melt-quenched amorphous La0.92Al0.08O1.13N0.25 | ML-r2SCAN with HSE06's shift (remark: a learned potential made the glass; this method failed a lab check) | predicted Tauc bandgap Eg: 3.16 eV
Y2MgCrO6 (P-1), Mg and Y on each other's sites, charge: 0 | ML-r2SCAN+U | E_f (close antisite pair): 1.28 eV